Estimates, from a fitted model

# ML-estimated volume per atom [Å³]
ordered Na0.75Rb1.25O: 20.5
RuCeSr2O6: 13.96
IrIn: 16.49
AgK3S2O8: 14.88
Na3NdCr3O12: 14.46
O10H6Cl4GaISe2: 14.94
Bi4MnTe7: 32.4
TeSeO: 21.5
Ga2SiSe5: 24.8
CuGeRh2: 13.14
Ca(HS)2: 18.38
RhSbS4 (C2/m): 20.1
ZnY3Na3S7: 22.1
Pt4Ce: 18.12
NbMo0.2Mn1.8: 14.00
NiV2S4: 15.53
Na3TaHOF7: 12.58
AlTe2B6 (Pbam): 13.90
Li2HfH6O6: 8.59
Fe2O9S1.4Se0.6: 12.25
AuMgTb: 22.4
Na0.92K0.08H3SO5: 10.93
Ga2H14C4O5N2: 9.05
PTaTeO6: 14.50
VH6C2AuN2O2: 10.78
LiCaAlO5Si: 10.34
Cu2AsSe3: 21.8
Mo4YNa5Se16: 26.8
Nb2ScK2CsO8: 16.97
BaTm0.2Er0.8LiS3: 23.4
Na2Si2Pd: 21.1
La3AgGeS7: 23.0